Machine-learning estimates, not calculations

| compound | case | functional | Eb (Sn(Al)^{-1} + Y(Al)^{0} + 2 e⁻ -> (Sn(Al)–Y(Al))^{-3}, positive = bound) [eV] |
|---|---|---|---|
| sapphire (aluminum(III) oxide) | pair made of a tin-on-aluminum substitution and an yttrium-on-aluminum substitution | ML-HSE06 | 0.38 |